The numbers that follow are not calculations or measurements: all are machine-learned estimates of what the specified method would give. Some random noise has been added.

Checked the ML-predicted HSE06 defect-defect binding energy for Zr at an interstitial site in the first coordination shell of an extra Ti atom between lattice sites in bulk hexagonal BN (remark: all defects neutral) and got 2.2 eV.
Q: What is the ML-predicted HSE06 neutral-pair binding energy for the N_O substitutional defect and Ta substituting for La in adjacent positions in the La2O3 (P-3m1) lattice? A: 3.9 eV.
Within the ML-predicted HSE06 approximation, the binding energy for one Pt atom in an interstitial position paired with Mn occupying one N site at nearest-neighbour distance in Si2N2O (Cmc21) (remark: all defects neutral) takes the value 5.3 eV.
In the case of CeO2 with interstitial Nb sitting right next to an extra W atom between lattice sites, the pair binding energy (neutral charge states, negative if unbound) from ML-predicted HSE06 is 0.4 eV.
Question: For a pair of adjacent defects in BeO comprising Na on the Be sublattice and one F atom in place of a host O atom (remark: all defects neutral), what is the binding energy in ML-predicted HSE06? Answer: 7.4 eV.
The predicted neutral-state binding energy for vanadium occupying one Te site and an adsorbed Ta atom side by side in monolayer MoTe2, using ML-predicted HSE06, is about 2.25 eV.
With exchange and correlation described by ML-predicted HSE06, the binding energy (drop in energy from two distant neutral defects to one neutral pair) for the first-neighbour pair formed by the Mn_i defect and an interstitial Sc atom in AlN (P63mc) is 1.3 eV.
Going by ML-predicted HSE06, the neutral complex binding energy for an interstitial Pt atom and one O atom in place of a host P atom side by side in zinc-blende InP should be about 0.5 eV.
Property: neutral binding energy (referenced to the two isolated neutral defects, positive if pairing is favoured); system: C substituting for O immediately neighbouring the N_i defect in rutile GeO2; ML-predicted HSE06 value: 4.03 eV.
We consider Bi occupying one Ga site as a nearest neighbour of Ni at a site normally held by In in In0.5Ga0.5As, with In and Ga in alternate (001) planes (the real alloy is mostly random), for which the ML-predicted HSE06 association energy (energy released on pairing, with all species neutral) is about 0.6 eV.
System: substitutional Zr on the Sc site with H substituting for O as its nearest neighbour in bixbyite Sc2O3; functional: ML-predicted HSE06; neutral-state binding energy: about 2.27 eV.
Density functional theory with ML-predicted HSE06 puts the binding energy (neutral pair relative to its separate neutral parts, positive if bound) for the V_Ga defect and the Ru-on-Ga substitution side by side in In0.5Ga0.5As, with In and Ga in alternate (001) planes (the real alloy is mostly random) at 0.5 eV.
ML-predicted HSE06 binding energy (neutral pair relative to its separate neutral parts, positive if bound) for the H-on-As substitution with the Se_As substitutional defect as its nearest neighbour in GaAs: about 1.21 eV.
Checked the ML-predicted HSE06 defect-pair binding energy (all species neutral, positive for attraction) for the Mo interstitial taken up by a single B vacancy in zinc-blende BAs and got 3.60 eV.
With the ML-predicted HSE06 functional, the defect-pair binding energy for interstitial Fe in the first coordination shell of an extra F atom between lattice sites in TiO2 (I41/amd) (remark: all defects neutral) works out to 3.28 eV.
Method: ML-predicted HSE06; property: defect-pair binding energy; structure: a single Mo atom replacing N with In occupying one N site as its nearest neighbour in orthorhombic Si2N2O (remark: all defects neutral); value: about 2.0 eV.
Question: For one P atom in place of a host O atom as a nearest neighbour of one S atom in place of a host O atom in orthorhombic Si2N2O (remark: all defects neutral), what is the defect-pair binding energy in ML-predicted HSE06? Answer: about -0.43 eV.
